ML-HSE06 hybrid DFT gives RbLiYCl5 in P2/c an estimated E_g of 6.28 eV. ML-r²SCAN+rVV10 predicts that amorphous Hf0.61Mg0.29Sc0.1OxNy (N/(N+O) = 0.35) (remark: a learned potential made the glass) has a material density of 7.82 g/cm^3. ML-r²SCAN+rVV10 gives YCCl in C2/m a modulus of rigidity (G) of 19.6 GPa. ML-r2SCAN meta-GGA gives YMn6Sn4Ge2 in P6_3 a Drude plasma frequency of 2.44 eV. ML-r²SCAN on a learned potential's paths gives oxygen vacancy (V_{O}) diffusion in CaGa2O4 in Fd-3m (ion charge: -2, path: the easiest) a migration barrier of 0.46 eV. ML-r²SCAN+rVV10 gives K3Rb3In2Sb4 in Ibam a formation energy from the elements of -0.55 eV atom⁻¹. ML-r²SCAN+rVV10 gives Be2Zn4CdHg3Te10 in P4_2mc a modulus of rigidity (G) of 20.6 GPa. ML-r2SCAN meta-GGA gives K2Mg5Nb3B4N13 in P2_1/c an estimated E_g of 2.41 eV. ML-r²SCAN+rVV10 gives MgNiAs in F-43m a Drude plasma frequency of 5.71 eV. ML-r2SCAN meta-GGA predicts that TmCoIn5 in P4/mmm has a formation energy from the elements of -0.28 eV atom⁻¹. ML-r²SCAN+rVV10 predicts that BL MnPS4 (remark: this method failed a lab check) has a work of adhesion (W_ad) of 0.256 J m⁻². ML-HSE06 hybrid DFT gives amorphous Sr0.63Si0.32Ti0.05OxNy (N/(N+O) = 0.09) (remark: a learned potential made the glass) an estimated E_g (with band tails) of 4.10 eV. ML-r²SCAN+rVV10 gives Ba6SnNb4O18 in R-3m a bulk modulus B_0 of 132 GPa. ML-r²SCAN with HSE06 band edges gives fluorine substituting for oxygen (F_{O}) in Y4ScAlO9 in C2/c (growth conditions most conducive to defect formation) (remark: further charges may be stable) a formation energy with the Fermi level at midgap of -1.22 eV. ML-r2SCAN meta-GGA gives BiMg3 in P-6m2 a formation energy from the elements of -0.10 eV atom⁻¹. ML-HSE06 with spin–orbit coupling gives the interface of Si0.75Ge0.25 with Si0.5Ge0.5 grown on ZnSe(001) (remark: this method failed a lab check) a ΔE_c (Si0.5Ge0.5 relative to Si0.75Ge0.25) of 0.25 eV.